Mg3Zn2CdHg6Te12 (Cmce), Eu on Zn's site / ML-HSE06 (remark: further charges may be stable) / (1+/0) donor level below the conduction band 0.90 eV
orthorhombic scandium indium nitride (Sc2InN3) (#38) / ML-r²SCAN / estimated band gap including spin-orbit coupling 1.04 eV
Al0.0625Ga0.9375As0.9375Sb0.0625/Ga0.5625Al0.4375As interface (substrate: GaAs(001)) / ML-HSE06 + spin-orbit coupling / estimated band gap Eg of Al0.4375Ga0.5625As 1.92 eV
triclinic C6H12SrO14V2 (#2) / ML-r2SCAN+rVV10 and r2SCAN / electron–LO-phonon coupling constant αe 10.7